Calculated results with some random noise added

WS2 in P63/mmc, Sb migration by the interstitial mechanism, bulk 2H, charge 0, unpaired electrons: 1
functional: approximate r2SCAN
remark: r2SCAN's barrier changed by -0.34 eV from the smaller supercell to the larger, so it may not be converged in the cell's size
energy barrier for migration within the (0 0 1) plane: 0.21 eV

GaP, interstitial manganese diffusion, q = 0, unpaired electrons: 3
functional: approximate r2SCAN
migration barrier for 3D diffusion: 0.71 eV

rhombohedral YOF, interstitial silver diffusion, q = +1
functional: approximate r2SCAN
migration barrier for 3D diffusion: 2.46 eV

bixbyite Y2O3, interstitial gallium diffusion, q = +1
functional: approximate r2SCAN
migration barrier for 3D diffusion: 0.96 eV

ZrO2 in P21/c, W migration by the interstitial mechanism, monoclinic, charge +2
functional: approximate HSE06
migration barrier height along [1 0 1]: 2.7 eV

rutile GeO2, interstitial zirconium diffusion, q = +4
functional: approximate HSE06
remark: In r2SCAN a form with the displaced host atom further from the guest, or the host further rearranged, lies up to 0.6 eV below the lowest compact form
migration barrier for 3D diffusion: 1.91 eV

diamond-cubic C, interstitial arsenic diffusion, q = -1
functional: approximate r2SCAN
remark: The program warned of excitonic_instability at the lowest form or on the highest hop, so an electronic state may not be the lowest; At the highest saddle the closed shell isn't the lowest electronic state; If the spin changes on the way, to 2 unpaired electrons, the barrier in r2SCAN could be as low as 7.31 eV; If the spin changes on the way, to 2 unpaired electrons, the barrier in HSE06 could be as low as 7.57 eV
migration barrier for 3D diffusion: 7.95 eV

ZnSe, interstitial boron diffusion, q = +3
functional: approximate r2SCAN
migration barrier for 3D diffusion: 1.19 eV